Properties predicted by machine learning for possibly hypothetical materials.

Q: What does ML-hybrid DFT (HSE06) give for ZnMoO4 (space group Cmcm)?
A: The estimated band gap is 5.00 eV.

Task: estimate the ML-hybrid DFT (HSE06) result for Dy$_{5}$SiS$_{5}$ (space group Cm) (remark: 4f levels left out).
Answer: estimated band gap 0.00 eV

Q: What does ML-hybrid DFT (HSE06) give for Tl5Ni3Cl12 (space group P-62m)?
A: The estimated band gap is 0.00 eV.

Q: What does ML-GW (G0W0 from r²SCAN) give for Tl$_{2}$AgSbBr$_{6}$ (space group I$\bar{4}$)?
A: The estimated band gap is 3.03 eV.

Q: What does ML-hybrid DFT (HSE06) give for RbCdF3 (space group Pm-3m)?
A: The estimated band gap is 5.37 eV.

Q: What does ML-hybrid DFT (HSE06) give for KAg$_{5}$S$_{3}$ (space group P$\bar{6}$2c)?
A: The estimated band gap is 0.78 eV.

Task: estimate the ML-DD-r²SCANH with spin-orbit coupling result for BaGe2O5 (space group Cmce).
Answer: estimated band gap 5.19 eV

Q: What does ML-hybrid DFT (HSE06) give for In4Ni3Bi8N9 (space group R3m)?
A: The estimated band gap is 0.00 eV.